Crystal; Space group; Functional; ΣI_IR [km/mol]
F₆FeMn; R3̄; ML-r2SCAN+U and HSE06; 3699
OSe₄Sr₅; P6₃/m; ML-r2SCAN+rVV10 and r2SCAN; 3098
BaH₉Tc; P6₃/mmc; ML-r2SCAN meta-GGA; 5975
HgMg₃O₄; Cm; ML-r2SCAN meta-GGA; 4429
Mo₃O₁₅Sn₂Ti; P6₁; ML-r2SCAN meta-GGA; 23578
K5Tl5O14; C2/m; ML-PBEsol+U; 9895
Mg₂O₂Se₂Ta; P1; ML-r2SCAN meta-GGA; 5294
Cl₂KNaO₈; C2/c; ML-r2SCAN meta-GGA; 3933
MgO₄V₂; Cm; ML-r2SCAN+U and HSE06; 5558
Ru₂Sn₃; Pbcn; ML-r2SCAN meta-GGA; 3529
AgCaCl₆Ga; P2₁; ML-r2SCAN meta-GGA; 1442
O₇SrTeTi₂; P2₁; ML-r2SCAN meta-GGA; 13994